Output of a DFT surrogate (not first-principles results)

ML-r²SCAN run on In5Rh2Co8Hf5 (space group I4/m), interchange of one In atom and one Hf atom, charge: 0 finished: close anti-site pair energy = 1.1 eV